Estimates, from a fitted model

# ML-estimated band gap [eV]
Zn8B5Se16OF3 is 2.65
VNO is 1.30
Li2BaSiS4 is 4.22
Li0.1Na0.9AsSe2 is 1.72
Ag0.13Se0.87 is 1.59
AgAuSe4 is 0.67
SrTa2ZnO7 is 3.92
Ni3P1.9N0.1H16O16 is 4.26
Tl0.6La0.4OI is 2.52
OGe0.95Si0.05 is 2.66
Sr2LaInSe5 [#36] is 2.35
Na2VCoS4 is 1.42
C12Cl10O is 2.23
Ga0.97Al0.75As0.26S3 is 2.95
HfS1.3Se0.7 [#164] is 1.65
CsInSnS4 is 2.77
Tl2CdSiS4 is 2.51
Rb1.9P0.1H0.48TeCl6 is 2.46
Ba2Sb2S5 is 2.06
Y0.3Gd1.7O3 is 5.57
Pr3Ho3SnS11 is 1.85
Zn2ScNO2 is 2.97
Cd2B2S5 is 3.03
Ag2PdSe2 is 0.38
Fe1.11Ti1.89O4 is 1.08
BiOBr0.9I0.1 is 2.29
Li7Nb0.08Sb0.92O6 is 5.01
Cu1.5Co0.5FeWO6 is 1.45
Li0.96Cu0.04SbTe2 is 0.34
Ba0.81Pb0.19S [#225] is 2.50
Ba2BiAsSe5 is 1.20
AgBiS1.31Se0.69 is 0.72